Estimates, from a fitted model

Each compound, then its ML-estimated linear thermal expansion coefficient [10⁻⁶ K⁻¹]
Na2Te0.95S0.05: 30.4
magnesium iron oxide Mg0.3Fe0.7O: 11.4
B2Pt: 6.9
CdP2C2: 10.1
La0.99Gd0.01PO4: 8.9
Sr0.89Ni0.11CO3 (Pnma): 20.3
niobium difluoride: 9.8
Y2ZnO4: 8.1
Ga2SrGeSe6: 11.3
Fe3Al2Ge3O12: 5.5
zirconium titanium carbide Zr0.4Ti0.6C0.87: 7.5
VSiTe: 12.8
Sr2SbPO3: 14.2
TiGeO4 (I41/amd): 6.2
aluminum lead oxide Al4PbO7: 5.1
Yb0.3Ni0.28Co3.72Sb12: 10.8
barium hafnium fluoride BaHf2F10: 15.7
V3Dy2Co2RbO14: 8.7
TiTaC2: 7.3
AuSi2P3: 6.8
dysprosium palladium silver germanide DyPd0.08Ag0.92Ge (P63mc): 13.4
intermetallic Ti0.53V0.47: 8.2
barium lead nitride BaPbN2: 9.8
Ge3As2: 12.9
Al6Sb: 15.5
Cd2Li2S3O12 (Pbcn): 13.5
Co23N6: 10.9
tantalum niobium thallium nitride TaNbTlN: 8.8
LiNa3P2O7 (C2221): 21.4
yttrium aluminum oxide Y3AlO6: 9.4
NdSnInC: 12.4
TiC0.87N0.13: 8.4